Values estimated by a neural network (not simulated directly).

According to ML-HSE06, a P vacancy (VP) in cubic Al3BP4 (P-43m) (remark: further charges may be stable) has a transition level above valence band (+1/0) of 1.42 eV. According to ML-HSE06, K2RbTl2I3F2 (P-62m) has an estimated band gap of 3.81 eV. According to ML-r2SCAN, a neutral Sr vacancy in Sr6Ac2Si3H2O14 (I4/mmm) (Sr-rich) has a defect formation energy of 6.84 eV. According to ML-r²SCAN+rVV10, the (10-1) surface of triclinic K2Sb4Se7 (P-1) has an ionization potential of 4.71 eV. According to ML-r2SCAN, LaBi2O4Br (P4/mmm) has an estimated band gap of 1.65 eV. At the ML-r2SCAN level, a neutral Fe vacancy (VFe) in orthorhombic FeCoSi (Pnma) (iron-rich environment) shows a defect formation energy of 1.17 eV. At the ML-HSE06 level, Ca incorporated on the O sublattice (CaO) in rhombohedral indium(III) oxide (R-3c) (remark: further charges may be stable) shows a transition level above valence band (0/-1) of 3.07 eV. At the ML-r2SCAN level, the (100) surface of monoclinic ZrGa2 (C2/m) shows a work function of 4.16 eV. According to ML-r²SCAN+rVV10, lutetium (10-10) deposited on molybdenum phosphide (10-10) (remark: this method failed a lab check) has a work of separation of 3.89 J/m². At the ML model of a dielectric-dependent hybrid+SOC level, the KTaxSb1−xO3 (x = 0.25)/sodium antimonate heterojunction, (001) orientation, at the in-plane lattice constant of KTa0.75Sb0.25O3 (remark: this method failed a lab check) shows an electron barrier from the first layer into the second of -0.38 eV. At the ML-r²SCAN with HSE06 band edges level, a Cu vacancy (VCu) in monoclinic LuAlZn2Cu2Te4Se2 (P2/m) (under the most favorable growth conditions for the defect) (remark: further charges may be stable) shows a formation energy with Fermi level in mid gap of -0.25 eV. At the ML-r2SCAN level, monoclinic Cu2Nb8O21 (C2/m) shows a mean electron mass of 1.81 electron masses. According to ML-r2SCAN, a-Ni–W–Zr (52 at.% Ni, 24 at.% W and 24 at.% Zr) (remark: a learned potential made the glass) has a density of 11.03 g/cm³. According to ML-HSE06, Ba4ThMg4Te6S4 (Pnma) has an electronic permittivity of 5.81. At the ML-r2SCAN level, Ti3CuO (Pm-3m) shows a plasma frequency of 3.11 eV. According to ML-r2SCAN, the (112) surface of tetragonal Na2Mg2OS2 (I4/mmm) has a surface energy of 0.73 J/m². According to ML-r²SCAN+rVV10, monoclinic Ca2AgO (P21/c) has an estimated band gap of 0.00 eV. According to ML-r2SCAN, monoclinic Sn5As6 (C2/m) has a plasma frequency of 5.83 eV. According to ML-HSE06, the (010) surface of Sr(N3)S (P21/m) (from the bulk band edges) has an ionization potential of 6.03 eV. According to ML-r²SCAN+rVV10, barium zincate (0001) deposited on potassium aurate (001) (remark: this method failed a lab check) has a work of separation of 0.72 J/m². According to ML-r2SCAN, ZnPdF4 (Fddd) has a hole mass of 4.9 m_e. According to ML-r2SCAN, cubic ordered In0.125Ga0.875O (F-43m) has a mean linear thermal expansion at 300 K of 5.7 ppm/K. According to ML-r2SCAN, triclinic Zr3Ge2O10 (P-1) has a bulk modulus of 185 GPa. At the ML-r2SCAN level, a TaPt3/indium phosphide (110) Schottky contact shows an interface energy of 0.85 J/m². According to ML-HSE06+SOC, the AlxGa1−xAs (x = 0.125)/InxAl1−xAs (x = 0.0625) heterojunction, (001) orientation, at the in-plane lattice constant of GaAs (remark: this method failed a lab check) has an electron barrier from the first layer into the second of 0.04 eV. According to ML-r²SCAN+rVV10 with HSE06 band edges, an Al vacancy (VAl) in monoclinic InAl2As3 (Cc) (under the most favorable growth conditions for the defect) (remark: further charges may be stable) has a formation energy with Fermi level in mid gap of 2.64 eV. At the ML-r²SCAN with HSE06 band edges level, O on P's site in LiP (P212121) (in the growth that favours it most) (remark: further charges may be stable) shows a formation energy with Fermi level in mid gap of 2.51 eV. According to ML-DD-RSH-CAM, Si on Al's site in ZnAl2S4 (Fd-3m) (remark: further charges may be stable) has a transition level above valence band (+1/0) of 2.90 eV. At the ML-HSE06 level, elpasolite LiK2InF6 shows an estimated band gap of 7.93 eV. At the ML-r²SCAN+rVV10 with HSE06 band edges level, P4/nmm ZrSiSe(001) on R-3m B6O(10-11) (remark: this method failed a lab check) shows an electron barrier of 1.23 eV. At the ML-r²SCAN+rVV10 level, non-crystalline W–Si–N–H (61 at.% W, 18 at.% Si, 11 at.% N and 10 at.% H, 2.891 g/cc) (remark: a learned potential made the glass) shows a Young's modulus of 324 GPa. At the ML-r²SCAN+rVV10 level, rhombohedral Pd2Pt3 (R-3c) shows a plasma frequency of 5.80 eV.